Estimates, from a fitted model

For each compound: ML-estimated formation enthalpy [eV per atom]; ML-estimated room-temperature thermal conductivity [W/m·K]; ML-estimated bulk modulus [gigapascals]; ML-estimated melting point [K]
LiFeSb -0.33 4.32 49.5 1100
W0.99Nb0.01Te2 -0.14 6.6 34.4 1400
Mo0.35Pd1.65 -0.10 20.1 212 1600
CuIn -0.07 78 81 780
TaF2 -2.3 5.0 110 1300
Fe5Si -0.17 22.6 163 1600
LiCeF4 -4.0 2.70 75 1300
HoBi2Pd8 -0.53 13.6 137 1500
Cr4K3 0.25 6.6 18.0 840
Cmcm In3Mn2 -0.07 9.2 61 950
AlHgTe2 -0.42 0.99 33.3 920
Pr4Dy3Tl11 -0.53 14.2 57 1400
V3AsO9 -2.2 3.06 71 1200
PbW3 0.42 21.7 232 2200
BaCl2O6 -0.9 1.56 26.7 620
H5Sb 0.27 3.47 5.2 170
Pr3Ru2Br3O7 -2.4 2.11 71 1500
Rb4Li2CrSe6 -1.1 0.68 18.3 920
Ca3Lu2O5Br2 -3.4 2.79 75 2000
La0.9Ce0.1I3 -1.8 0.57 23.8 1000
Pr4As3 -1.4 3.69 75 2000
R-3c BPO3 -2.3 9.4 25.1 650
P4/mmm I4K2Pt -1.1 0.72 11.0 770
Rh5O9 -0.8 39.3 258 1700
Gd2Al4O9 -3.6 7.8 179 2200
CaCO2 -2.3 5.4 62 1400
Cs2Cu3O4 -1.1 1.99 41.9 1300
InClF6 -1.5 1.17 13.5 390
NbAl1.29Cu0.71 -0.43 25.0 159 1700
Nd3Co5O12 -2.3 5.2 169 1900
Zr0.97Sb0.03Br3.23 -1.6 0.93 14.0 820
P-3m1 DyCd2 -0.39 24.5 62 1300